According to ML-r2SCAN meta-GGA, the crystalline PtWN2–amorphous HfO2 interface (remark: a learned potential made the glass) has an ideal work of separation with unrelaxed surfaces of 1.92 J/m². At the ML-r2SCAN meta-GGA level, the Ir3Y–amorphous HfO2 interface (remark: a learned potential made the glass) shows an ideal work of separation with unrelaxed surfaces of 3.04 J/m².